Predictions of a model fitted to DFT (not first-principles results)

| formula | space group | system | method | remark | result |
|---|---|---|---|---|---|
| La4SbS3 | I4/mmm | - | ML-r2SCAN+rVV10 | - | E_form -2.21 eV atom⁻¹ |
| β-Al₀.₂₅In₀.₂₅Ga₁.₅O₃/β-Al₀.₇₅In₀.₅Ga₀.₇₅O₃ heterostructure (substrate: β-Al₁.₂₅In₀.₂₅Ga₀.₅O₃(010)) | - | - | an ML model of a dielectric-dependent hybrid + SOC | this method failed a lab check | valence band step from β-Al₀.₇₅In₀.₅Ga₀.₇₅O₃ to β-Al₀.₂₅In₀.₂₅Ga₁.₅O₃ -0.04 eV |
| Ni₂Pd₅Bi | Pbam, No. 55 | - | ML-r2SCAN | - | estimated VBM–CBM gap 0.00 eV |
| ErV₆Si₆ | P6/mmm, No. 191 | (0001) surface | ML-r2SCAN | - | adsorption energy E_ads of F at the r2SCAN level -2.28 eV |
| copper | - | isolated Te solute atom | ML-r2SCAN | - | enthalpy of solution from the pure element 1.29 eV |
| MgGe₂O₅ | Cmcm, No. 63 | temperature: 300 | ML-r2SCAN | - | isotopically pure average lattice thermal conductivity at 300 K (r2SCAN, BTE) 7.9 W/(m·K) |
| Ta₃Ti₅W₃C₈ | P1, No. 1 | - | ML-r2SCAN | - | G 170 GPa |
| a-Ge₄₅As₃₀Te₂₅ (at.%) | - | - | ML-r2SCAN | a learned potential made the glass | zero-frequency dielectric constant 25.4 |
| In₃(PO₄)₂ | I-43d, No. 220 | - | ML-r2SCAN | - | ion-clamped dielectric constant 3.67 |
| lead (001) bonded to beryllium oxide (10−10) (wurtzite structure) | - | - | ML-r2SCAN+rVV10 with HSE06 band edges | - | φ_Bn 5.03 eV |
| Er₂O₂Te | C2/c, No. 15 | (100) surface | ML-r2SCAN | - | specific surface energy 0.75 J/m² |
| amorphous Sb26Ge27Te47 | - | - | ML-r2SCAN+rVV10 | a learned potential made the glass | formation energy relative to the pure elements 0.07 eV atom⁻¹ |
| Sr₂Sc₃Ti₂W₃O₁₈ | Pnma, No. 62 | - | ML-HSE06 | - | estimated VBM–CBM gap 0.82 eV |
| monolayer PtS2 on 1T-TaS2 | - | - | ML-r2SCAN+rVV10 | - | unrelaxed work of adhesion 0.28 J/m² |
| NbVSi | Pnma, No. 62 | - | ML-r2SCAN | - | E_form -0.69 eV atom⁻¹ |
| Gd₃Nb₄O₃ | R-3, No. 148 | - | ML-r2SCAN | - | G 59 GPa |
| Zn₁₂SnTe₃SO₉ | R3m, No. 160 | - | ML-HSEsol | - | static dielectric constant 12.1 |
| a-HfO₂–largely disordered Al₃Hf interface, with 2 O/nm² at the interface | - | - | ML-r2SCAN | a learned potential made the glass; this method failed a lab check | effective work function (EWF) 3.59 eV |
| Gd₃ThV₄O₁₂ | Pm, No. 6 | - | ML-r2SCAN | - | G 86 GPa |
| Sr₅Ag₃₀Sn₆Ge₄ | P3m1, No. 156 | - | ML-r2SCAN | - | estimated VBM–CBM gap 0.00 eV |
| BaY₃Re₃W | P6/mmm, No. 191 | - | ML-r2SCAN | - | free-carrier plasma frequency 2.95 eV |
| KTa0.25Nb0.75O3/BiInO3 on GdScO3(001) | - | - | an ML model of a dielectric-dependent hybrid + SOC | this method failed a lab check | conduction band step from KTa₀.₂₅Nb₀.₇₅O₃ to BiInO₃ 1.28 eV |
| solid solution of bismuth in cobalt at a temperature of 900 K | - | - | ML-r2SCAN | - | grain boundary segregation free energy -1.05 eV |
| BaCa₂MnAsHF₄ | P4/nmm, No. 129 | - | ML-HSE06 | - | estimated VBM–CBM gap 1.76 eV |